Calculated results with some random noise added

Q: What does approximate hybrid DFT (HSE06) give for the N$_{\mathrm{O}}$-C$_{\mathrm{O}}$ associate in alpha-Al$_2$O$_3$?
A: The association energy for (C$_{\mathrm{O}}$-N$_{\mathrm{O}}$)$^{+1}$ formed from C$_{\mathrm{O}}^{+1}$ + N$_{\mathrm{O}}^{0}$ (> 0 is attractive) is 2.89 eV.

Task: estimate the approximate hybrid DFT (HSE06) result for the Ta$_{\mathrm{Hf}}$-Al$_{\mathrm{Hf}}$ associate in monoclinic HfO$_2$ [#14].
Answer: association energy for neutral defects (> 0 is attractive) 4.18 eV

Task: estimate the approximate hybrid DFT (HSE06) result for As on Si's site next to interstitial C in 4H-SiC [P63mc].
Answer: association energy for (As$_{\mathrm{Si}}$-C$_{\mathrm{i}}$)$^{+1}$ formed from As$_{\mathrm{Si}}^{+1}$ + C$_{\mathrm{i}}^{0}$ (> 0 is attractive) -0.24 eV

Q: What does approximate hybrid DFT (HSE06) give for F on O's site next to a vacancy of Zr in monoclinic ZrO2 [P21/c] (remark: F_O–v_Zr can rearrange into a lower defect; v_Zr can rearrange into a lower defect)?
A: The association energy for (F$_{\mathrm{O}}$-V$_{\mathrm{Zr}}$)$^{-3}$ formed from F$_{\mathrm{O}}^{+1}$ + V$_{\mathrm{Zr}}^{-4}$ (> 0 is attractive) is 1.24 eV.